Estimates for ideal, clean interfaces

{"compound": "P4/nmm PrOCl(001) on I4/mmm La2O2Te(101)", "method": "ML-estimated r2SCAN+rVV10", "W_sep [J/m^2]": 0.32}
{"compound": "Im-3m Ir3Ge7(100) grown on P63/mmc SrAgP(10-10)", "method": "ML-estimated r2SCAN+rVV10", "remark": "this method failed a lab check: work of separation", "W_sep [J/m^2]": 1.62}